A fitted model's guesses for known or invented materials (not first-principles results)

Q: What does ML-r2SCAN give for Hf3ZnIn2 (100) (space group I-4m2)?
A: The work function is 4.1 eV.

Q: What does ML-r2SCAN give for Ag2Pt4Au (0001) (space group R-3m)?
A: The work function is 5.2 eV.

Task: estimate the ML-r2SCAN result for tungsten mononitride (001) (space group Pnma).
Answer: work function 4.6 eV

Task: estimate the ML-r2SCAN+rVV10 result for Sr14Ge11N6 (001) (space group Pmmn).
Answer: work function 2.7 eV

Q: What does ML-r2SCAN give for the (101) surface of IrFeAl2 (space group I4/mmm)?
A: The work function is 4.2 eV.

Task: estimate the ML-r2SCAN result for LiY4Zn3 (114) (space group I4/mmm).
Answer: work function 3.5 eV

Q: What does ML-r2SCAN give for the (001) surface of LiGaSi (space group P4/nmm)?
A: The work function is 3.4 eV.

Q: What does ML-r2SCAN give for Hf2ZrSi3 (001) (space group Pnma)?
A: The work function is 3.8 eV.

Task: estimate the ML-r2SCAN result for Pd8Sn (301) (space group I4/mmm).
Answer: work function 5.0 eV

Q: What does ML-LDA give for Sr7Al13 (0001) (space group P-3m1)?
A: The work function is 2.7 eV.

Q: What does ML-r2SCAN give for BaMg2Ir2 (001) (space group I4/mmm)?
A: The work function is 2.0 eV.

Task: estimate the ML-r2SCAN+rVV10 result for CaAg6Sn2 (113) (space group P4/mmm).
Answer: work function 4.2 eV

Task: estimate the ML-r2SCAN+D4 result for the (0001) surface of TlTa6Se8 (space group P-6).
Answer: work function 4.0 eV

Task: estimate the ML-r2SCAN+D4 result for trinickel diselenide (01-12) (space group R32).
Answer: work function 4.9 eV

Task: estimate the ML-r2SCAN+rVV10 result for Sr2Co2Pd (20-1) (space group C2/c).
Answer: work function 2.6 eV

Task: estimate the ML-r2SCAN result for dihafnium nitride (100) (space group I41/amd).
Answer: work function 3.2 eV